Machine-learning estimates for materials that may not exist (not simulated directly):

According to ML-r2SCAN, Er2Al2CrSi4C2 (space group P4/m, tetragonal) has a plasma frequency of 2.6 eV.
At the ML-r2SCAN level, Pt7C3 (space group Pmma) shows a plasma frequency of 4.2 eV.
At the ML-r2SCAN+rVV10 level, Zr3Co7Pt7Se19 (space group P2_1/m, monoclinic) shows a plasma frequency of 1.2 eV.
According to ML-r2SCAN, Hf8InPt5 (space group I-4, tetragonal) has a plasma frequency of 1.8 eV.
At the ML-r2SCAN level, La4As3O4 (space group Amm2, orthorhombic) shows a plasma frequency of 1.9 eV.
At the ML-r2SCAN level, BaPtIn5 (space group P4/mmm, tetragonal) shows a plasma frequency of 5.0 eV.
At the ML-r2SCAN level, Sc3Bi (space group Cmcm, orthorhombic) shows a plasma frequency of 1.9 eV.
At the ML-r2SCAN level, Ca3Si8Rh4Au16C (space group I4mm, tetragonal) shows a plasma frequency of 3.3 eV.
According to ML-r2SCAN, Ca4Mg3Be9N8 (space group C2/m) has a plasma frequency of 2.7 eV.
At the ML-r2SCAN level, Mg2RhZn9 (space group P4/mmm, tetragonal) shows a plasma frequency of 6.2 eV.
According to ML-r2SCAN, NiIrTe6 (space group R-3) has a plasma frequency of 3.4 eV.
At the ML-r2SCAN level, Rb21Cu4F43 (space group Fm-3m) shows a plasma frequency of 0.3 eV.
According to ML-r2SCAN, V6RhGe (space group Pm-3, cubic) has a plasma frequency of 2.8 eV.
At the ML-r2SCAN level, Sr2PtAg2 (space group Cmcm) shows a plasma frequency of 3.6 eV.
At the ML-r2SCAN level, Fe2Co7Al6 (space group R-3m, rhombohedral) shows a plasma frequency of 4.1 eV.
At the ML-r2SCAN level, HfGaSi (space group Cmcm, orthorhombic) shows a plasma frequency of 5.2 eV.
At the ML-r2SCAN level, Pd4CuAl3 (space group R-3m, rhombohedral) shows a plasma frequency of 7.3 eV.
At the ML-r2SCAN level, Sr2Cu2Ag (space group Immm) shows a plasma frequency of 4.4 eV.
According to ML-r2SCAN, Sr2Rh3Sn (space group Pmm2, orthorhombic) has a plasma frequency of 3.4 eV.
According to ML-r2SCAN, NaNb8In (space group P4/nmm) has a plasma frequency of 3.7 eV.
At the ML-r2SCAN level, HfMgCuGe2 (space group I-4m2, tetragonal) shows a plasma frequency of 4.4 eV.
At the ML-r2SCAN level, Al3IrPd2 (space group P3m1, trigonal) shows a plasma frequency of 5.8 eV.
According to ML-r2SCAN, Ta3MoTe3 (space group P6_3/m, hexagonal) has a plasma frequency of 2.0 eV.
According to ML-r2SCAN, Zn8Ni9Ir3 (space group R-3m, rhombohedral) has a plasma frequency of 3.6 eV.